# Properties predicted by machine learning for materials that may not exist (not simulated directly)

ML-HSE06 gives C8H24Cl2CuN4O8 [P-1] a predicted energy band gap of 3.99 eV.
ML-r²SCAN+rVV10 predicts that PdSi(011) with a Pd(111) overlayer (remark: this method failed a lab check) has an interfacial work of separation of 3.83 J/m².
ML-r²SCAN gives Zn4Fe4TcIr7F48 [P-3] a bulk modulus B_0 of 36.8 GPa.
ML-r²SCAN gives amorphous Si0.89Zn0.11O0.26N1.09 (remark: a learned potential made the glass) an ε_s of 8.4.
an ML model of a learned potential gives amorphous Sc0.47Si0.31Al0.22O1.18N0.31 a density of 3.27 g/cc.
ML-r²SCAN+rVV10 gives amorphous Si0.53Mg0.47O0.18N0.9 (remark: a learned potential made the glass) a Young's modulus of 185 GPa.
ML-r²SCAN+U gives NaNi(TeO4)F [C2/c] (remark: without LO-TO splitting) a maximum zone-center phonon frequency (no LO-TO splitting) of 794 1/cm.
ML-r²SCAN gives the (010) face of Ra2Sc2O5 [Pbam, No. 55] a surface energy per unit area of 0.82 J/m².